Surrogate-model predictions

ML-estimated DFT-HSE06 run on wurtzite GaN (space group P63mc), P on Ga's site next to interstitial N finished: pairing energy ((P(Ga)–N(i))′ from P(Ga)^{×} + N(i)′, positive if bound) = 2.53 eV
surrogate DFT-HSE06 run on HfO2 (space group Pca21), interstitial Be next to interstitial C (remark: shallow levels aren't counted) finished: (2+/0) level relative to the valence band maximum = 3.09 eV
ML-DFT-HSE06 run on garnet Y3Al5O12, interstitial molybdenum (Mo(i)) diffusion, q = +2 finished: migration barrier = 1.27 eV
ML-predicted DFT-HSE06 run on diamond cubic Si (space group Fd-3m), Al on Si's site next to interstitial vanadium (V, which isn't a vacancy) (remark: shallow levels aren't counted) finished: (1+/0) level relative to the valence band maximum = 0.88 eV
surrogate DFT-HSE06 run on β-Si3N4 (space group P63/m), Ag on Si's site next to Si on N's site finished: pairing energy ((Ag(Si)–Si(N))′′′′ from Ag(Si)′′′ + Si(N)′, positive if bound) = -0.2 eV
ML-DFT-HSE06 run on 4H-SiC (space group P63mc, no. 186), silver incorporated on the carbon sublattice complexed with fluorine incorporated on the carbon sublattice finished: pairing energy (p-type limit, E_F = E_v, positive if bound) = 0.1 eV
estimated DFT-r2SCAN run on Ge, interstitial manganese (Mn(i)) diffusion, q = +3 finished: migration barrier = 0.67 eV
surrogate DFT-HSE06 run on bixbyite In2O3 (space group Ia-3, no. 206), iron incorporated on the indium sublattice complexed with molybdenum incorporated on the indium sublattice (remark: shallow levels aren't counted) finished: (2+/1+) level relative to the valence band maximum = 2.2 eV
ML-DFT-HSE06 run on InP, arsenic incorporated on the phosphorus sublattice complexed with zinc incorporated on the indium sublattice (remark: shallow levels aren't counted) finished: (0/1-) level's depth below the conduction band minimum = 1.19 eV
ML-DFT-HSE06 run on tetragonal ZrO2, interstitial tin (Sn(i)) diffusion, q = 0 finished: migration barrier = 1.46 eV
estimated DFT-r2SCAN run on zinc-blende BAs, interstitial germanium (Ge(i)) diffusion, q = +2 finished: migration barrier = 1.9 eV
ML-DFT-HSE06 run on sapphire (Al2O3), interstitial beryllium complexed with interstitial copper (remark: shallow levels aren't counted) finished: (1+/1-) level relative to the valence band maximum = 7.19 eV
estimated DFT-HSE06 run on InGaZnO4 (space group P2/m, no. 10), aluminum incorporated on the zinc sublattice complexed with beryllium incorporated on the indium sublattice, ordered alloy phase (remark: shallow levels aren't counted) finished: (1+/0) level relative to the valence band maximum = 0.47 eV
estimated DFT-HSE06 run on anatase TiO2 (space group I41/amd, no. 141), sulfur incorporated on the oxygen sublattice complexed with interstitial copper finished: pairing energy (neutral defects, positive if bound) = 0.3 eV
surrogate DFT-HSE06 run on hexagonal La2O3 (space group P-3m1, no. 164), carbon incorporated on the lanthanum sublattice complexed with nitrogen incorporated on the oxygen sublattice (remark: shallow levels aren't counted) finished: (3+/0) level relative to the valence band maximum = 2.18 eV
estimated DFT-HSE06 run on HfZrO4 (space group Pc, no. 7), tungsten incorporated on the hafnium sublattice complexed with interstitial iron, ordered alloy phase (remark: shallow levels aren't counted) finished: (4-/5-) level relative to the valence band maximum = 5.57 eV
surrogate DFT-r2SCAN run on fluorite-type CoSi2, V(Si)-mediated Al(Si) diffusion finished: migration barrier = 2.02 eV
ML-DFT-HSE06 run on wurtzite AlN (space group P63mc), Mn on Al's site next to S on N's site (remark: shallow levels aren't counted) finished: (0/1-) level relative to the valence band maximum = 5.4 eV